A fitted model's guesses for known or invented materials:

We ran ML-r2SCAN on hexagonal SrGeSi3O9 (#188) and found that its maximum longitudinal piezoelectric modulus e is 0.1 C/m².
We ran ML-r2SCAN + SOC on triclinic LiHC4O4Cl2 (#1) and found that its r2SCAN band gap with spin-orbit coupling is 3.6 eV.
When WS7F48 (Im-3m) is calculated with ML-r2SCAN, the Poisson ratio (ν) is 0.32.
When NdGe2Te4Se (P3m1) is calculated with ML-r2SCAN, the real part of the dielectric constant at a wavelength of 633 nm is 11.